Estimated by a model fitted to DFT

wurtzite GaN in P63mc, Cd on Ga's site next to interstitial N; ML-HSE06; association energy ((Cd_Ga–N_i)[0] from Cd_Ga[-] + N_i[+], energy cost of separating the pair): 0.84 eV
monoclinic HfO2 in #14, vacancy–In complex (V_Hf–In_Hf); ML-predicted HSE06; association energy (E_F at midgap, energy cost of separating the pair): -0.66 eV
h-BN in #194, Li–Al complex (Li_B–Al_B); ML-estimated HSE06; association energy (E_F at the VBM, energy cost of separating the pair): 1.12 eV
HfSiO4 in #141, Sb–S complex (Sb_Si–S_O); surrogate HSE06; association energy ((S_O–Sb_Si)[3+] from S_O[2+] + Sb_Si[+], energy cost of separating the pair): -0.19 eV
rutile SnO2 in #136, W–Hf complex (W_Sn–Hf_Sn); ML-HSE06; association energy (E_F at the CBM, energy cost of separating the pair): 0.14 eV
tungstenite (WS2) in #194, K–Ca complex (K_i–Ca_W); surrogate HSE06; association energy ((Ca_W–K_i)[0] from Ca_W[-] + K_i[+], energy cost of separating the pair): 0.75 eV
rhombohedral perovskite LaAlO3, Re–Ga complex (Re_Al–Ga_Al); ML-HSE06; association energy ((Ga_Al–Re_Al)[2+] from Ga_Al[0] + Re_Al[2+], energy cost of separating the pair): 0.08 eV
cubic Y2O3 in Ia-3, Cu on Y's site next to Zr on Y's site; estimated HSE06; association energy (neutral defects, energy cost of separating the pair): 4.24 eV
baddeleyite (ZrO2), N–In complex (N_O–In_Zr); ML-HSE06; association energy ((In_Zr–N_O)[3+] from In_Zr[-] + N_O[4+], energy cost of separating the pair): 1.44 eV
4H-SiC in #186, S–Hf complex (S_Si–Hf_C); ML-estimated HSE06; association energy (E_F at the CBM, energy cost of separating the pair): 1.63 eV
beta-Si3N4 in #176, In–Ba complex (In_Si–Ba_Si); ML-estimated HSE06; association energy (neutral defects, energy cost of separating the pair): 1.12 eV
ordered Hf0.5Zr0.5O2 in #7, vacancy–N complex (V_Hf–N_O), ordered arrangement of the alloy atoms; surrogate HSE06; association energy ((N_O–V_Hf)[2-] from N_O[-] + V_Hf[-], energy cost of separating the pair): 2.58 eV
α-Al2O3 in #167, F–La complex (F_i–La_Al); ML-predicted HSE06; association energy (E_F at midgap, energy cost of separating the pair): 0.66 eV
diamond-cubic Ge in Fd-3m, interstitial C next to interstitial Na; ML-HSE06; association energy (neutral defects, energy cost of separating the pair): 0.93 eV
zinc-blende Si0.5Ge0.5 in #216, H–Pt complex (H_i–Pt_Si), ordered arrangement of the alloy atoms; ML-HSE06; association energy ((Pt_Si–H_i)[+] from Pt_Si[0] + H_i[+], energy cost of separating the pair): 0.75 eV
InGaZnO4 in P2/m, N on O's site next to Zn on Ga's site, an ordered alloy; estimated HSE06; association energy ((N_O–Zn_Ga)[2-] from N_O[-] + Zn_Ga[-], energy cost of separating the pair): -0.71 eV
zinc-blende GaSb in F-43m, C on Sb's site next to interstitial Sb; estimated HSE06; association energy (E_F at midgap, energy cost of separating the pair): 0.84 eV
wurtzite ZnO in P63mc, As on O's site next to Hf on Zn's site; estimated HSE06; association energy ((As_O–Hf_Zn)[3+] from As_O[+] + Hf_Zn[2+], energy cost of separating the pair): -0.63 eV
quartz (SiO2) in #154, Y–Ga complex (Y_Si–Ga_Si); ML-estimated HSE06; association energy ((Ga_Si–Y_Si)[-] from Ga_Si[-] + Y_Si[0], energy cost of separating the pair): 0.61 eV
aluminum arsenide (AlAs), vacancy–Hf complex (V_Al–Hf_Al); estimated HSE06; association energy (E_F at midgap, energy cost of separating the pair): 1.03 eV
A-type La2O3, In–C complex (In_La–C_O); ML-predicted HSE06; association energy ((C_O–In_La)[0] from C_O[0] + In_La[0], energy cost of separating the pair): 1.02 eV
tetragonal SrTiO3 in #140, C–As complex (C_Ti–As_Ti); ML-predicted HSE06; association energy (Fermi level at the host's own trapped hole's level, energy cost of separating the pair): 0.19 eV
rutile GeO2 in P42/mnm, As on O's site next to interstitial vanadium (V, which isn't a vacancy); ML-predicted HSE06; association energy ((As_O–vanadium_i)[4+] from As_O[+] + vanadium_i[3+], energy cost of separating the pair): 0.03 eV
CuAu-type In0.5Ga0.5As, S–Ca complex (S_As–Ca_In), ordered arrangement of the alloy atoms; ML-predicted HSE06; association energy ((Ca_In–S_As)[0] from Ca_In[-] + S_As[+], energy cost of separating the pair): 0.67 eV
magnesium oxide (MgO), Ni–C complex (Ni_Mg–C_O); ML-HSE06; association energy (neutral defects, energy cost of separating the pair): 1.19 eV
gallium arsenide (GaAs), Na–Hf complex (Na_i–Hf_Ga); surrogate HSE06; association energy (E_F at the VBM, energy cost of separating the pair): -0.24 eV